Machine-learning estimates, not calculations

estimated HSE run on 4H-silicon carbide, vacancy-mediated strontium diffusion on the carbon sublattice, q=+2 finished: migration barrier = 4.93 eV
surrogate HSE run on cubic yttrium(III) oxide (#206), fluorine-on-oxygen substitution next to a phosphorus-on-yttrium substitution finished: binding energy E_b for (F_O–P_Y)[3+] from F_O[+] + P_Y[2+] (positive means attraction) = 0.15 eV
ML-predicted HSE run on c-silicon, substitutional platinum dopant next to interstitial chromium finished: binding energy E_b for (Pt_Si–Cr_i)[+] from Pt_Si[0] + Cr_i[+] (positive means attraction) = 0.85 eV
surrogate HSE run on wurtzite aluminum nitride, silver-on-aluminum substitution next to a carbon-on-nitrogen substitution finished: binding energy E_b for (Ag_Al–C_N)[5+] from Ag_Al[+] + C_N[4+] (positive means attraction) = 4.27 eV